Machine-learning estimates for real and hypothetical materials (not simulated directly).

According to ML-r2SCAN+rVV10 with HSE06 band edges, CoSi(110) on AlN(112̄0) (remark: this method failed a lab check) has a barrier height Φ_Bn of 2.56 eV.

According to ML-r2SCAN+rVV10, monolayer SnS2 on Nb(110) has an unrelaxed work of separation W_sep of 8.47 J/m².

At the ML-r2SCAN+rVV10 level, SiSn₂Ge₂PdO₁₂ (C2/m, no. 12) (at 300 K) shows a κ_L (isotopically pure) of 25.1 W m-1 K-1.

According to ML-r2SCAN+U, In₂MnTl₂Cl₆ (C2/m, no. 12) has a predicted VBM–CBM gap of 2.28 eV.

According to ML-r²SCAN, OsCo₂Si (Fm3̄m, no. 225) has an average linear thermal expansivity at room temperature of 8.1 ppm/K.

At the ML-PBEsol + spin-orbit coupling level, Mo₇W₅ (C2/m, no. 12) shows an electrical resistivity at 300 K of 6.0 micro-ohm cm.

According to ML-HSE06+D3, (NH4)8Zr(SBr6)3Br6 (Pm-3m) has a predicted VBM–CBM gap of 2.85 eV.

According to ML-HSE, In on Ba's site in Ba9In6Sb4P8 (P-1) (remark: further charges may be stable) has an acceptor ionization energy (−/0) of 0.53 eV.

According to ML-r2SCAN+rVV10, amorphous Sn₄₄Al₂₃Te₂₁Si₁₂ (remark: a learned potential made the glass) has an energy of formation ΔE_f of -0.04 eV atom⁻¹.

At the ML-r²SCAN level, WPdBi₂AgFe (Imm2, no. 44) shows a predicted VBM–CBM gap of 0.00 eV.

According to ML-r²SCAN, amorphous SiO2/HfO2 with an oxide layer of 50% Ac and 50% Te (remark: a learned potential made the glass; this method failed a lab check; the HfO2 is largely crystalline) has a V_t shift of -0.660 V.

According to ML-r²SCAN, the Te–Cd antisite pair in Cd₈TeSe₇ (F4̄3m, no. 216) (charge: 0) has an antisite pair formation energy (nearby sites) of 4.05 eV.

According to ML-r2SCAN+U, NiLu₂O₅ (Pbam, no. 55) has a predicted VBM–CBM gap of 0.57 eV.

According to ML-r²SCAN, Cs3KRe2N6 (C2/m) has an elastic shear modulus of 13.9 GPa.

According to an ML model of the study of a defect (r2SCAN, against HSE06's band edges), a vanadium dopant on a titanium site in Ti₂ON₂ (P1, no. 1) (remark: further charges may be stable) has an energy of formation of the defect with the Fermi energy at the gap centre, in the growth limit that favours it of 0.30 eV.

According to ML-HSE06 + spin-orbit coupling, the Al₀.₈₁₂₅Ga₀.₁₈₇₅Sb–CdSe heterointerface (substrate: InP(110)) (remark: this method failed a lab check) has an E_c(CdSe) - E_c(Al₀.₈₁₂₅Ga₀.₁₈₇₅Sb) of -0.86 eV.

At the ML-HSE level, PtK₃O₂ (Pnnm, no. 58) shows a predicted VBM–CBM gap of 1.78 eV.

At the ML-r²SCAN level, amorphous W₅₉B₂₆Ta₈Si₇ (remark: a learned potential made the glass) shows a density (d) of 15.80 g/cm^3.

At the ML-r2SCAN+rVV10 with HSE06 band edges level, Pm-3n W(110) on R-3c CaCO3(10-11) (remark: this method failed a lab check) shows a barrier height Φ_Bn of 2.83 eV.

According to ML-HSE, a zinc self-interstitial (Znᵢ) in Zn₂TiSr₅O₉ (R3̄m, no. 166) (remark: further charges may be stable) has a (0/+) defect level above the top of the valence band of 3.43 eV.

At the ML-r²SCAN level, a neutral palladium vacancy (VPd) in Pd₂Si (Pnma, no. 62) (Pd-rich) shows an energy of formation of 1.65 eV.

According to ML-r2SCAN+rVV10, PtY₄Sr₂Fr₂S₁₀ (Immm, no. 71) has a hole eff. mass of 1.69 m_0.

According to ML-HSE, WSr₃O₆ (Cc, no. 9) (remark: without LO-TO splitting) has a highest Γ-point phonon frequency of 835 cm⁻¹.

According to ML-r²SCAN, a neutral vanadium vacancy (Vac_V) in V₅Se₄ (C2/m, no. 12) (V-rich) has an energy of formation of 0.46 eV.

According to ML-r2SCAN+rVV10, C13H8CuF3N2Se (C2/m) has a CBM effective mass of 4.1 m_0.

At the ML-HSE level, amorphous Se₆₂Si₂₁Ge₁₀Ga₇ (remark: a learned potential made the glass) shows a predicted gap without tail states of 2.56 eV.

At the ML-DD-RSH-CAM with spin-orbit coupling level, IrMgTeO₆ (P3̄1c, no. 163) shows a predicted VBM–CBM gap of 2.40 eV.

According to ML-r2SCAN with HSE06 band edges, a nitrogen dopant on an oxygen site (NO) in lithium niobite (NbLiO₂) (in the growth that favours it most) (remark: further charges may be stable) has a defect formation energy at mid-gap of 0.03 eV.

According to ML-r²SCAN, the Bi₃Tl₄La₆S₅ (100) surface (P4mm, no. 99) has a workfunction of 3.38 eV.

According to ML-r2SCAN+rVV10, Tl3CdICl4 (C2/m) has a predicted VBM–CBM gap of 2.76 eV.

According to ML-r2SCAN+rVV10 with HSE06 band edges, Pd₃Sn(111) on CaSb₂O₆(112̄0) (remark: this method failed a lab check) has a barrier height Φ_Bn of 1.65 eV.

According to ML-r²SCAN, a neutral uranium vacancy (VU) in Heusler InUAu₂ (U-rich) has an energy of formation of 1.80 eV.